ML estimates for possibly hypothetical materials:

[ML-r2SCAN+rVV10] CsRbLa2U2Se10 (Cmcm): electron effective mass = 6.8 m_e
[ML-r2SCAN+rVV10] Rb4SrI6 (R-3c, no. 167): electron effective mass = 0.35 m_e
[ML-r²SCAN] BaErAsO6 (P312, no. 149): electron effective mass = 0.75 m_e
[ML-r2SCAN+rVV10] Cs2LiAmBr6 (Fm-3m): electron effective mass = 6.1 m_e
[ML-r2SCAN+rVV10] Li13H15FN2O2 (C2/c, no. 15): electron effective mass = 1.37 m_e
[ML-r2SCAN+rVV10] C10H8N2O (P-1, no. 2): electron effective mass = 5.2 m_e
[ML-r²SCAN] BaSrYWO6 (P2): electron effective mass = 1.07 m_e
[ML-r2SCAN+U] Y2CuGe4O12 (P-1, no. 2): electron effective mass = 12.9 m_e
[ML-r2SCAN+rVV10] SrLiSBr (R-3m): electron effective mass = 0.62 m_e
[ML-r²SCAN] BaZnCr2O8 (R-3): electron effective mass = 6.1 m_e
[ML-r²SCAN] NaO2 (sodium superoxide) (Pbca, no. 61): electron effective mass = 6.0 m_e
[ML-r²SCAN] Mg8Cd8O15Te (P1, no. 1): electron effective mass = 0.268 m_e
[ML-r2SCAN+rVV10] K3Y3ScS8 (P-1, no. 2): electron effective mass = 2.35 m_e
[ML-r2SCAN+U+rVV10] CsMoBr6 (C2, no. 5): electron effective mass = 2.12 m_e
[ML-r²SCAN] Sr2LaTaO6 (P21/c, no. 14): electron effective mass = 0.93 m_e
[ML-r2SCAN+rVV10] RbHgBrF2 (P21/m, no. 11): electron effective mass = 0.57 m_e
[ML-HSE06 with spin-orbit coupling where it matters, over all directions] BaAg2SiS4 (I-42m, no. 121): electron effective mass = 0.263 m_e
[ML-r2SCAN+rVV10] Cs4ZrCr2AuCl9 (P21/c): electron effective mass = 7.0 m_e
[ML-r²SCAN] Li3ReGeSO10 (Pm, no. 6): electron effective mass = 5.9 m_e
[ML-r²SCAN] K3TaTiO6 (P2/m): electron effective mass = 1.71 m_e
[ML-r²SCAN] Mg2ZrTiSi2O10 (P-1, no. 2): electron effective mass = 7.6 m_e
[ML-r2SCAN+rVV10] Eu2Al3In4AsSe4S7 (P-1): electron effective mass = 0.41 m_e
[ML-r²SCAN] AlTa3(PO4)6 (R3, no. 146): electron effective mass = 7.2 m_e
[ML-r2SCAN+rVV10] Ag3Sc3ZrS8 (R-3m, no. 166): electron effective mass = 0.97 m_e